# Output of a DFT surrogate for real and hypothetical materials (not calculations)

AlP (110) [F-43m]/AlGaN2 (010) [Pmc2_1] [wurtzite (10-10)] stack, fit 2 by ML-r2SCAN+rVV10 with HSE06 band edges → valence band offset (AlP relative to AlGaN2) 1.28 eV
1:2 ordered perovskite barium magnesium niobate, Tm dopant on a Mg site (Tm_Mg) by ML-r2SCAN with HSE06 band edges (remark: further charges may be stable; 4f levels left out) → trap level E_t − E_v (+/0) 4.09 eV
orthorhombic Ru2PdNi [Cmmm], (201)-oriented surface by ML-r²SCAN → surface energy per unit area 2.19 J m⁻²
Hf5Sn3 on ZnO(10-10) by ML-r²SCAN → interfacial energy γ -2.36 J m⁻²